# Learned estimates of DFT results for materials that may not exist

Within ML-HSE06 + spin-orbit coupling, an In0.4375Al0.5625As0.875P0.125/GaAs heterostructure (substrate: GaP(001)) is found to have a predicted band gap Eg of the second layer of 1.41 eV.
AlAs/HgSe on GaAs(110) was studied in ML-HSE06 + spin-orbit coupling, where its predicted band gap Eg of the second layer equals 0.314 eV.
a Zn0.375Hg0.625S/Zn0.75Cd0.1875Mg0.0625S0.375Se0.625 heterostructure (substrate: GaAs(001)) was studied in ML-HSE06 + spin-orbit coupling, where its predicted band gap Eg of the second layer equals 2.40 eV.
a Mg0.375Cd0.0625Zn0.5625O/Ga0.9375Al0.0625N heterostructure (substrate: AlN(0001)) was studied in ML-HSE06 + spin-orbit coupling, where its predicted band gap Eg of the second layer equals 3.13 eV.
Within ML-HSE06 + spin-orbit coupling, a Ga0.5In0.5P/Ga0.125Al0.875As heterostructure (substrate: In0.3125Ga0.6875As(001)) is found to have a predicted band gap Eg of the second layer of 1.77 eV.
a Ga0.0625Al0.9375P/Ga0.5625Al0.4375As heterostructure (substrate: GaAs(110)) was studied in ML-HSE06 + spin-orbit coupling, where its predicted band gap Eg of the second layer equals 1.91 eV.
Within ML-HSE06 + spin-orbit coupling, an InP0.5625As0.4375/In0.3125Al0.6875As0.5Sb0.5 heterostructure (substrate: InP(001)) is found to have a predicted band gap Eg of the second layer of 1.39 eV.
Within ML-HSE06 + spin-orbit coupling, an Al0.5In0.5P/Al0.875Ga0.125As0.5625P0.4375 heterostructure (substrate: GaAs(001)) is found to have a predicted band gap Eg of the second layer of 1.90 eV.
a Ga0.25In0.75As/Al0.5Ga0.5As0.5Sb0.5 heterostructure (substrate: GaAs(001)) was studied in ML-HSE06 + spin-orbit coupling, where its predicted band gap Eg of the second layer equals 1.15 eV.
a Ga0.9375In0.0625As/Ga0.6875In0.3125As heterostructure (substrate: Al0.75Ga0.25P(001)) was studied in ML-HSE06 + spin-orbit coupling, where its predicted band gap Eg of the second layer equals 0.88 eV.
Within ML-HSE06 + spin-orbit coupling, an In0.125Al0.875As0.3125P0.6875/Hg0.1875Mg0.8125S0.6875Se0.3125 heterostructure (substrate: GaAs(001)) is found to have a predicted band gap Eg of the second layer of 2.76 eV.
Within ML-HSE06 + spin-orbit coupling, an InSb0.4375P0.5625/Al0.25In0.75As heterostructure (substrate: GaSb(001)) is found to have a predicted band gap Eg of the second layer of 0.631 eV.
Within ML-HSE06 + spin-orbit coupling, a Ga0.375In0.625P/GaP heterostructure (substrate: GaAs(001)) is found to have a predicted band gap Eg of the second layer of 1.56 eV.
Within ML-HSE06 + spin-orbit coupling, an In0.375Al0.625As0.3125Sb0.6875/AlAs heterostructure (substrate: InP(001)) is found to have a predicted band gap Eg of the second layer of 1.66 eV.
Within ML-HSE06 + spin-orbit coupling, an In0.1875Ga0.8125As0.625Sb0.375/InP0.625As0.375 heterostructure (substrate: In0.0625Al0.4375Ga0.5As0.5Sb0.5(001)) is found to have a predicted band gap Eg of the second layer of 0.94 eV.
In0.25Al0.625Ga0.125Sb/In0.375Al0.625As0.5625Sb0.4375 on In0.125Al0.875Sb(001) was studied in ML-HSE06 + spin-orbit coupling, where its predicted band gap Eg of the second layer equals 0.94 eV.
Ge/Si0.40625Ge0.53125Sn0.0625 on GaAs(001) was studied in ML-HSE06 + spin-orbit coupling, where its predicted band gap Eg of the second layer equals 0.85 eV.
Within ML-HSE06 + spin-orbit coupling, In0.625Al0.0625Ga0.3125As/In0.9375Al0.0625As on InP(001) is found to have a predicted band gap Eg of the second layer of 0.473 eV.
a Ga0.875In0.125As/Ga0.5In0.5P heterostructure (substrate: ZnSe(110)) was studied in ML-HSE06 + spin-orbit coupling, where its predicted band gap Eg of the second layer equals 1.95 eV.
Within ML-HSE06 + spin-orbit coupling, an In0.1875Al0.75Ga0.0625N/HgO heterostructure (substrate: Al0.5625Ga0.4375N(0001)) is found to have a predicted band gap Eg of the second layer of 1.14 eV.
a Ge0.28125Si0.71875/Sn0.09375Ge0.90625 heterostructure (substrate: Si0.75Ge0.25(001)) was studied in ML-HSE06 + spin-orbit coupling, where its predicted band gap Eg of the second layer equals 0.285 eV.
Within ML-HSE06 + spin-orbit coupling, a Ga0.5625In0.4375P/Sn0.125Ge0.875 heterostructure (substrate: Si0.5Ge0.5(110)) is found to have a predicted band gap Eg of the second layer of 0.209 eV.
Within ML-HSE06 + spin-orbit coupling, a Zn0.375Cd0.625S0.0625Se0.9375/MgTe0.0625Se0.9375 heterostructure (substrate: ZnS0.25Te0.75(110)) is found to have a predicted band gap Eg of the second layer of 3.24 eV.
an In0.4375Al0.4375Ga0.125Sb/InP0.375As0.625 heterostructure (substrate: InP(001)) was studied in ML-HSE06 + spin-orbit coupling, where its predicted band gap Eg of the second layer equals 0.71 eV.
Within ML-HSE06 + spin-orbit coupling, a Hg0.3125Zn0.1875Mg0.5S0.4375Se0.3125Te0.25/In0.375Al0.625As0.125Sb0.875 heterostructure (substrate: AlSb(110)) is found to have a predicted band gap Eg of the second layer of 1.20 eV.
Within ML-HSE06 + spin-orbit coupling, an In0.375Ga0.625As0.3125Sb0.6875/In0.75Al0.25As0.0625Sb0.9375 heterostructure (substrate: GaP0.1875Sb0.8125(001)) is found to have a predicted band gap Eg of the second layer of 0.503 eV.
Within ML-HSE06 + spin-orbit coupling, an InP/In0.125Al0.8125Ga0.0625As0.4375Sb0.5625 heterostructure (substrate: InP(110)) is found to have a predicted band gap Eg of the second layer of 1.29 eV.
Within ML-HSE06 + spin-orbit coupling, a Ga0.5In0.5P/Ge0.71875Si0.28125 heterostructure (substrate: GaAs(001)) is found to have a predicted band gap Eg of the second layer of 0.89 eV.
Within ML-HSE06 + spin-orbit coupling, AlAs0.25P0.75/Al0.6875Ga0.3125As0.3125Sb0.6875 on In0.75Al0.25As(001) is found to have a predicted band gap Eg of the second layer of 1.42 eV.
an InP/Al0.3125Ga0.6875As0.4375P0.5625 heterostructure (substrate: InP(001)) was studied in ML-HSE06 + spin-orbit coupling, where its predicted band gap Eg of the second layer equals 1.13 eV.
AlAs/InAs0.375P0.625 on InP(001) was studied in ML-HSE06 + spin-orbit coupling, where its predicted band gap Eg of the second layer equals 0.95 eV.
an Al0.0625In0.9375As/Ga0.0625Al0.9375Sb heterostructure (substrate: InP0.6875Sb0.3125(001)) was studied in ML-HSE06 + spin-orbit coupling, where its predicted band gap Eg of the second layer equals 1.40 eV.